The numbers that follow are not calculations or measurements: all are machine-learned estimates of what the specified method would give. Some random noise has been added.

This section concerns the Ga monovacancy next to a single Hf atom replacing Ga in In0.5Ga0.5As, with In and Ga in alternate (001) planes (the real alloy is mostly random), whose binding energy (drop in energy from two distant neutral defects to one neutral pair) in ML-estimated HSE06 is about 0.9 eV.
Note that the ML-estimated HSE06 binding energy (energy released when two neutral defects form a neutral pair) for one Ge atom in place of a host Ga atom with F at an interstitial site as its nearest neighbour in β-Ga2O3 is 3.51 eV.
According to ML-estimated HSE06, the binding energy (drop in energy from two distant neutral defects to one neutral pair) for Ta at an interstitial site adjacent to an extra Au atom between lattice sites in rutile GeO2 equals 1.0 eV.
For an added Zr atom on top of the layer adjacent to an adsorbed Cr atom in monolayer MoSe2, the defect-pair binding energy (all species neutral, positive for attraction) expected from ML-estimated HSE06 is 0.7 eV.
The value we adopt for the ML-estimated HSE06 pair binding energy (energy of the isolated neutral defects minus that of the neutral pair) of Sb substituting for F and Mn on the Ca sublattice in adjacent positions in the CaF2 lattice is about 8.0 eV.
Entry for a defect pair in InGaAs2 with the vanadium-on-In substitution next to interstitial N: ML-estimated HSE06 pair binding energy (energy of the isolated neutral defects minus that of the neutral pair) = 2.7 eV.
For a single F interstitial and a single S atom replacing O on neighbouring sites in crystalline InGaZnO4, with Ga and Zn ordered in rows, we find the ML-estimated HSE06 pair binding energy (energy of the isolated neutral defects minus that of the neutral pair) to be 0.25 eV.
For a system consisting of a complex of H substituting for O and substitutional Fe on the Zr site at nearest-neighbour separation in zircon, ZrSiO4, the ML-estimated HSE06 binding energy (drop in energy from two distant neutral defects to one neutral pair) is 1.9 eV.
Based on ML-estimated HSE06, the pairing energy (isolated neutral defects minus neutral pair, positive if bound) for the nearest-neighbour pair of La occupying one Sr site and one Hf atom in an interstitial position in tetragonal SrTiO3 is estimated at 0.07 eV.
We report the ML-estimated HSE06 defect binding energy (pair and separate parts all uncharged, positive means bound) for the Se-on-O substitution directly beside an extra O atom between lattice sites in Y2O3 as about 0.2 eV.
Density functional theory with ML-estimated HSE06 puts the defect binding energy (pair and separate parts all uncharged, positive means bound) for a single Ag atom replacing Al and Cl occupying one N site side by side in AlN (P63mc) at 5.51 eV.
Based on ML-estimated HSE06, the pair binding energy for the C-on-Sn substitution with Sb occupying one O site as its nearest neighbour in litharge-type SnO (remark: all defects neutral) is estimated at 1.91 eV.
With the ML-estimated HSE06 functional, the binding energy (energy released when two neutral defects form a neutral pair) for the Co_Te substitutional defect as a nearest neighbour of a single Cr atom replacing Te in monolayer MoTe2 works out to about 1.20 eV.
